ML estimates:

Compound  Space group  Method  ρ × λ (best axis) [×10⁻¹⁶ Ω m²]
ScCo9Pt2  P4/mmm  ML-DFT (r2SCAN)  11.3
Cu$_{4}$FeLa$_{2}$  Ibam  ML-DFT (r2SCAN)  22.2
CuGe$_{2}$LaRh  I$\bar{4}$m2  ML-DFT (r2SCAN)  9.7
YPd3Al2  P6/mmm  ML-DFT (r2SCAN)  6.39
As$_{9}$Fe$_{3}$LaSbZr  Pm  ML-DFT (r2SCAN)  42.4
HS$_{2}$Sc$_{3}$  P$\bar{3}$m1  ML-DFT (r2SCAN)  15.2
Ag$_{2}$Ba$_{5}$Mg$_{5}$  P4/mbm  ML-DFT (r2SCAN)  22.9
AlFe$_{4}$Zr  P6$_{3}$mc  ML-DFT (r2SCAN)  16.4
Ga$_{2}$Pt$_{3}$Si$_{4}$  I4/mmm  ML-DFT (r2SCAN)  13.0
Co$_{3}$Ni$_{4}$  Immm  ML-DFT (r2SCAN)  5.99
PPd$_{4}$Rh$_{5}$Te$_{6}$Zr  R3m  ML-DFT (r2SCAN)  23.5
Sr3Ir2In4  P-6  ML-DFT (r2SCAN)  16.5
Mg$_{3}$Pd$_{2}$Rh  Cmmm  ML-DFT (r2SCAN)  14.7
As$_{2}$Ca$_{3}$Cu$_{5}$Sb$_{4}$Sn  P4/nmm  ML-DFT (r2SCAN)  16.7
Bi$_{2}$HfLa$_{4}$  I4/mmm  ML-r²SCAN+rVV10  18.4
Y2ZnSi2  I4/mmm  ML-DFT (r2SCAN)  19.7
AuRh$_{5}$Ti$_{6}$  Immm  ML-DFT (r2SCAN)  8.9
MgZn2Os3  Cmmm  ML-DFT (r2SCAN)  7.1
Ir$_{3}$Pt  C2/m  ML-DFT (r2SCAN)  4.61
Ti3Li2Zn4  C2/m  ML-DFT (r2SCAN)  15.5
AuPdTiV  P4mm  ML-DFT (r2SCAN)  13.9
Ba$_{2}$PbZn$_{5}$  Cmcm  ML-DFT (r2SCAN)  20.1
Ba$_{2}$S$_{4}$SrY  P2/m  ML-r²SCAN+rVV10  28.4
Ca2RhPt3  R-3m  ML-DFT (r2SCAN)  13.5
NbMn6Si4  P-6m2  ML-DFT (r2SCAN)  23.1
HfFe4Ag5Pd20  P21/c  ML-DFT (r2SCAN)  16.3
Co$_{4}$NZn$_{2}$  I4$_{1}$/amd  ML-DFT (r2SCAN)  18.6
SrY2Se3  P-3m1  ML-r²SCAN+rVV10  19.9
B$_{4}$Co$_{5}$Ga$_{4}$Ir$_{5}$Rh$_{2}$  P4/mbm  ML-DFT (r2SCAN)  14.9
CaAu2  I41/amd  ML-DFT (r2SCAN)  15.2
Zn8PtGe2  C2/m  ML-DFT (r2SCAN)  13.8
Au$_{3}$C$_{2}$Ti$_{3}$  R$\bar{3}$m  ML-DFT (r2SCAN)  14.7